Compound & Space group & Case & Theory & Remark & Result \\
\hline
BePd2 (001) surface & I4/mmm & - & ML-RPBE & - & adsorption energy of CH3 calculated with the RPBE functional 1.0 eV \\
Sn3Ag3GeAs6S17 & Pnma & - & ML-r2SCAN+rVV10 & - & bare plasma frequency ω_pl 1.1 eV \\
ZnTiSi & P6_3mc & neutral zinc-site vacancy, Zn-rich & ML-r2SCAN meta-GGA & - & formation enthalpy 0.4 eV \\
a-SiO2/a-HfO2 heterostructure with a ternary oxide interlayer of 75 cation% Sc and 25 cation% Gd & - & - & ML-r2SCAN meta-GGA & a learned potential made the glass; this method failed a lab check; the HfO2 is largely crystalline & threshold voltage shift ΔV_th -0.21 V \\
RuNb7Y9C2 & Pm & - & ML-r2SCAN meta-GGA & - & enthalpy of formation -0.1 eV atom⁻¹ \\
bismuth sesquioxide (Bi2O3) & Pccn & substitutional yttrium impurity at the bismuth site, in the growth that favours it most & ML-r2SCAN with HSE06 band edges & further charges may be stable & formation energy (E_F = E_g/2) 1.0 eV \\
PbTi0.25Ge0.75O3/KNbO3 on K0.5Ag0.5Ta0.75Sb0.25O3(001) & - & - & an ML model of a dielectric-dependent hybrid + SOC & this method failed a lab check & CBM of KNbO3 relative to PbTi0.25Ge0.75O3 -0.5 eV \\
CuCoSmTeS2 & P1 & - & ML-HSE06 hybrid DFT & - & optical permittivity ε_opt 10 \\
amorphous Sm2O3/Ge & - & - & ML-r2SCAN with hybrid band edges & a learned potential made the glass; this method failed a lab check; 4f levels left out & CBM of Sm2O3 relative to Ge 2.3 eV \\
YPb3 contact to SiGe(110) & - & - & ML-r2SCAN with HSE06 band edges & this method failed a lab check & n-type Schottky barrier 0.7 eV \\
WNa6N4 & P4_2/nmc & substitutional silicon impurity at the tungsten site, in the growth that favours it most & ML-r2SCAN with HSE06 band edges & further charges may be stable & formation energy (E_F = E_g/2) 2.3 eV \\
Nb2SrH6 (110) surface & Fd-3m & - & ML-r2SCAN meta-GGA & - & surface energy 1.0 J m⁻² \\
Cu3Po2GaO6 & P6_322 & - & ML-HSE06 hybrid DFT & - & estimated bandgap 1.7 eV \\
amorphous As–Te (13 at.% As and 87 at.% Te) & - & - & an ML model of a learned potential & - & ρ 5.8 g/cm³ \\
PtAlTeO6 & Cm & (001) surface & ML-RPBE & - & RPBE ΔE_ads(*Cl) 0.1 eV \\
Mg3HfCaP3N & P2_1/c & - & ML-r2SCAN meta-GGA & - & effective mass of electrons 0.6 m_0 \\
Ti5Al2C3(0001) [R-3m]/NiCl2(0001) [R-3m] interface & - & - & ML-r2SCAN+rVV10 & this method failed a lab check & work of separation per unit area 1.9 J m⁻² \\
SiB (100) surface & Cmcm & - & ML-RPBE & - & adsorption energy of OH calculated with the RPBE functional -0.9 eV \\
Bi2ScLi3 & P-3m1 & - & ML-r2SCAN meta-GGA & without LO-TO splitting & highest-frequency Γ mode without LO–TO splitting 354 cm^-1 \\
C30H40CoN6 & P-1 & - & ML-r2SCAN+rVV10 & - & m_h* 22 m_0 \\
MnSe(100) [Fm-3m]/SrMoO4(001) [I4_1/a] interface & - & - & ML-r2SCAN+rVV10 with HSE06 band edges & - & VBM of MnSe relative to SrMoO4 4.0 eV \\
AlIn2La2 & Cm & - & ML-r2SCAN meta-GGA & - & incompressibility 54 GPa \\
ZnIr2Cr & P4/mmm & - & ML-r2SCAN meta-GGA & - & estimated bandgap 0.0 eV \\
ZrSi2 contact to GaN(0001) & - & - & ML-r2SCAN with HSE06 band edges & this method failed a lab check & n-type Schottky barrier 0.5 eV \\
TiSi–amorphous Al2O3 interface & - & - & ML-r2SCAN meta-GGA & a learned potential made the glass; this method failed a lab check & effective workfunction Φ_eff 3.9 eV \\
Bi3Pd4MgLa2 & P-4m2 & - & ML-r2SCAN+rVV10 & - & bare plasma frequency ω_pl 3.3 eV \\
amorphous Zr–Nb–B (79 at.% Zr, 7 at.% Nb and 14 at.% B) & - & - & ML-r2SCAN meta-GGA & a learned potential made the glass & energy of formation from the elements 0.0 eV atom⁻¹ \\
crystalline MoVN2–amorphous HfO2 interface, interfacial oxygen 7 nm⁻² & - & - & ML-r2SCAN meta-GGA & a learned potential made the glass; this method failed a lab check & effective workfunction Φ_eff 5.5 eV \\
amorphous B0.5Al0.5O1.29N0.14 on Si & - & - & ML-r2SCAN with hybrid band edges & a learned potential made the glass; this method failed a lab check & CBM of B0.5Al0.5O1.29N0.14 relative to Si 2.3 eV \\
InGaP2(112) [P-4m2] [zincblende (110)] covered by NbN(10-11) [P-6m2] & - & - & ML-r2SCAN+rVV10 with HSE06 band edges & this method failed a lab check & n-type Schottky barrier 1.0 eV \\
Ni2CuSr3O9 & P-3m1 & - & ML-r2SCAN+U & - & bare plasma frequency ω_pl 2.3 eV \\
crystalline NbAlC2–amorphous HfO2 interface & - & - & ML-r2SCAN meta-GGA & a learned potential made the glass; this method failed a lab check & effective workfunction Φ_eff 3.7 eV \\